Surrogate-model predictions for known or invented materials (not calculations).

When Mg6Zr9Zn6Pt11Au4 (Cm) is calculated with ML-r2SCAN meta-GGA, the intensity reflection coefficient at 633 nm is 53.8 %. We ran ML-r2SCAN meta-GGA on Mg₈Sb₄Ir₃Pd₆Rh (Cmmm) and found that its intensity reflection coefficient at 633 nm is 53.5 %. When Mg₄Cu₂Ga₃ (C2/m) is calculated with ML-r2SCAN meta-GGA, the intensity reflection coefficient at 633 nm is 69.3 %. We ran ML-r2SCAN meta-GGA on NiPd₂AgIn₄ (P3) and found that its intensity reflection coefficient at 633 nm is 61.8 %. When Sr₂Au₃Ir₆ (P6̄2m) is calculated with ML-r2SCAN meta-GGA, the intensity reflection coefficient at 633 nm is 58.3 %. When La₂PdGe (Pnna) is calculated with ML-r2SCAN meta-GGA, the intensity reflection coefficient at 633 nm is 50.5 %. When LaYPd (P4/nmm) is calculated with ML-r2SCAN meta-GGA, the intensity reflection coefficient at 633 nm is 57.4 %. When Pt2AgZn2 (I4/m) is calculated with ML-r2SCAN meta-GGA, the intensity reflection coefficient at 633 nm is 61.1 %. We ran ML-r2SCAN meta-GGA on Sc₄CuAg (F4̄3m) and found that its intensity reflection coefficient at 633 nm is 56.5 %. We ran ML-r2SCAN meta-GGA on Na3CaY2Fe5Si12 (P-3) and found that its intensity reflection coefficient at 633 nm is 44.0 %. We ran ML-r2SCAN meta-GGA on MoCr2Sb (P42/mmc) and found that its intensity reflection coefficient at 633 nm is 56.1 %. When Zr₄Sc₅In₁₅Rh₂₄ (C222) is calculated with ML-r2SCAN meta-GGA, the intensity reflection coefficient at 633 nm is 51.5 %. When La₂Ni₄Mn₃As (P4̄m2) is calculated with ML-r2SCAN meta-GGA, the intensity reflection coefficient at 633 nm is 55.0 %. When Ca₃La₃Sc₄Zn₃In₂Ni₇ (Cmmm) is calculated with ML-r2SCAN meta-GGA, the intensity reflection coefficient at 633 nm is 56.3 %. We ran ML-r2SCAN meta-GGA on Zr3Co3B4IrPt4 (Pmmm) and found that its intensity reflection coefficient at 633 nm is 53.6 %. When CaLaPd₂Ni₆B₂ (P6/mmm) is calculated with ML-r2SCAN meta-GGA, the intensity reflection coefficient at 633 nm is 56.7 %. When YTiFePd (F4̄3m) is calculated with ML-r2SCAN meta-GGA, the intensity reflection coefficient at 633 nm is 56.9 %. We ran ML-r2SCAN meta-GGA on BiIr₂Ge (P4/mmm) and found that its intensity reflection coefficient at 633 nm is 57.0 %. We ran ML-r2SCAN meta-GGA on Eu₂In₄Bi₄Ir (P2₁) and found that its intensity reflection coefficient at 633 nm is 56.7 %. When Cr₆GaY (Pm3̄) is calculated with ML-r2SCAN meta-GGA, the intensity reflection coefficient at 633 nm is 47.9 %. When SrNi₂P₃ (Cmcm) is calculated with ML-r2SCAN meta-GGA, the intensity reflection coefficient at 633 nm is 49.9 %. When Ti3Cu11Bi2 (P-1) is calculated with ML-r2SCAN meta-GGA, the intensity reflection coefficient at 633 nm is 57.2 %. When YPb2 (Cmcm) is calculated with ML-r2SCAN meta-GGA, the intensity reflection coefficient at 633 nm is 61.3 %. We ran ML-r2SCAN meta-GGA on Ti₆TaRh₅ (Immm) and found that its intensity reflection coefficient at 633 nm is 64.4 %. We ran ML-r2SCAN meta-GGA on Y₈PSe₃As₄ (R3̄m) and found that its intensity reflection coefficient at 633 nm is 17.2 %. When In₂TeS (I4₁/amd) is calculated with ML-r2SCAN+rVV10, the intensity reflection coefficient at 633 nm is 22.6 %. When Zr₂RuIn₃ (P6₃/mmc) is calculated with ML-r2SCAN meta-GGA, the intensity reflection coefficient at 633 nm is 51.5 %. We ran ML-r2SCAN meta-GGA on Zr₁₈In₂Ga₄Rh₃ (R3̄m) and found that its intensity reflection coefficient at 633 nm is 56.7 %. When Hf2Zn3Ni6MoRh2 (Pnma) is calculated with ML-r2SCAN meta-GGA, the intensity reflection coefficient at 633 nm is 59.2 %. When CuMnTe4 (P2/m) is calculated with ML-r2SCAN+rVV10, the intensity reflection coefficient at 633 nm is 55.7 %. When Tb2Pr6Hf3TiP24 (Pbam) is calculated with ML-r2SCAN meta-GGA, the intensity reflection coefficient at 633 nm is 43.8 %. We ran ML-r2SCAN meta-GGA on V₅Al (C2/m) and found that its intensity reflection coefficient at 633 nm is 56.5 %.